Estimated by a model fitted to DFT

With ML-predicted r2SCAN+rVV10, we obtain for Fm-3m ZrB12(110) on F-43m ZnS(110) (remark: this method failed a lab check: work of separation) a work of separation of 1.69 J/m².
With ML-predicted r2SCAN+rVV10, we obtain for the bcc V(110)/tetragonal PdHg(110) interface a work of separation of 3.37 J/m².
With ML-predicted r2SCAN+rVV10, we obtain for the orthorhombic InI(001)/monoclinic Y₂SiO₅(201̄) interface a work of separation of 0.85 J/m².
Calculations on Fm-3m ThN(100) on P6/mmm NbAu2(11-20) with ML-predicted r2SCAN+rVV10 yield a work of separation of 2.78 J/m².
Calculations on the rhombohedral BaSnF₆(011̄2)/SiO₂(001) [P4₁2₁2] interface with ML-predicted r2SCAN+rVV10 yield a work of separation of 1.94 J/m².
Calculations on Fm-3m Co2FeSi(110) on Fm-3m HfC(100) with ML-predicted r2SCAN+rVV10 yield a work of separation of 3.36 J/m².
Calculations on Ta(110)/Nb₂C(011̄1) with ML-predicted r2SCAN+rVV10 (remark: this method has passed no lab check, and failed one on pairs that react) yield a work of separation of 4.43 J/m².
Calculations on the tetragonal MoSi₂(110)/cubic SrF₂(110) interface with ML-predicted r2SCAN+rVV10 (remark: this method failed a lab check: work of separation) yield a work of separation of 0.7 J/m².